# Learned estimates of DFT results

Within ML-r2SCAN with hybrid band edges, amorphous Ga<sub>0.5</sub>B<sub>0.5</sub>O<sub>0.33</sub>N<sub>0.78</sub> on a Si substrate (remark: a learned potential made the glass; this method failed a lab check) is found to have a conduction band offset (CBO, Ga<sub>0.5</sub>B<sub>0.5</sub>O<sub>0.33</sub>N<sub>0.78</sub> relative to Si) of 1.02 eV.
Within ML-r2SCAN with hybrid band edges, amorphous Y<sub>0.8</sub>Zr<sub>0.2</sub>O<sub>1.8</sub>Be<sub>0.2</sub> on a 4H-SiC substrate (remark: a learned potential made the glass; this method failed a lab check) is found to have a conduction band offset (CBO, Y<sub>0.8</sub>Zr<sub>0.2</sub>O<sub>1.8</sub>Be<sub>0.2</sub> relative to 4H-SiC) of 0.36 eV.
Within ML-r2SCAN with hybrid band edges, amorphous Al<sub>0.7</sub>Si<sub>0.3</sub>O<sub>1.65</sub> on a GaSb substrate (remark: a learned potential made the glass; this method failed a lab check) is found to have a conduction band offset (CBO, Al<sub>0.7</sub>Si<sub>0.3</sub>O<sub>1.65</sub> relative to GaSb) of 2.90 eV.
amorphous Ca<sub>2</sub>La<sub>2</sub>O<sub>5</sub> on a 1L WSe<sub>2</sub> substrate was studied in ML-r2SCAN with hybrid band edges (remark: a learned potential made the glass; this method failed a lab check), where its conduction band offset (CBO, Ca<sub>2</sub>La<sub>2</sub>O<sub>5</sub> relative to WSe<sub>2</sub>) equals 2.89 eV.